Learned estimates of DFT results for real and hypothetical materials:

Calculations on amorphous Y69Te26Ti5 oxide with ML-DFT-r2SCAN (remark: a learned potential made the glass) yield a predicted Eg (with band tails) of 3.2 eV.
Calculations on amorphous Si53Ti39Ta8 oxynitride with 40% N with ML-DFT-r2SCAN (remark: a learned potential made the glass) yield a predicted Eg (with band tails) of 2.0 eV.
Calculations on amorphous Ga54Mo41Sc5 oxide with ML-DFT-r2SCAN (remark: a learned potential made the glass) yield a predicted Eg (with band tails) of 3.0 eV.
With ML-DFT-r2SCAN, we obtain for amorphous La64As33Ti3 oxynitride with 23% N (remark: a learned potential made the glass) a predicted Eg (with band tails) of 2.9 eV.